These notes report only estimates from a machine-learned model of what the named methods would give, not calculations or measurements. Some random noise has been added.

At the surrogate HSE06 level, the defect-pair binding energy (all species neutral, positive for attraction) for zinc-blende ZnSe containing a single Au interstitial and Zr on the Zn sublattice as nearest neighbours is about 1.4 eV.
The surrogate r2SCAN dopant segregation energy for an interface between La and SiGe(110) containing C on a host lattice site (remark: an idealized interface) is -1.3 eV.
Property: interstitial trapping energy (energy before capture minus energy after, neutral charge states throughout); system: an extra Ag atom between lattice sites bound to the BeV cluster in germanium; surrogate HSE06 value: 3.5 eV.
As for a pair of adjacent defects in wurtzite ZnO comprising the Co interstitial and Li on the Zn sublattice, the neutral-state binding energy with surrogate HSE06 comes out at 3.7 eV.
Estimated pair dissociation energy (energy needed to split the neutral pair into isolated neutral defects) for a complex of Re occupying one Ce site and a vacancy on the Ce sublattice at nearest-neighbour separation in CeO2 (Fm-3m) (surrogate HSE06): 1.33 eV.
The surrogate r2SCAN result for the relaxed separation work of Ni(001) on LiGaO2(010) (β-NaFeO2 structure) with 1.1e15 B atoms per square centimetre trapped beneath the film (remark: not checked against measurements) is about 2.8 J/m².
The surrogate HSE06 functional places the pairwise binding energy for substitutional Mg on the Si site and a single N interstitial on neighbouring sites in Si (Fd-3m) (remark: all defects neutral) at 1.9 eV.
For Cu occupying one Ge site with Ni at an interstitial site as its nearest neighbour in SiGe (remark: all defects neutral), we find the surrogate HSE06 pair binding energy to be 1.3 eV.
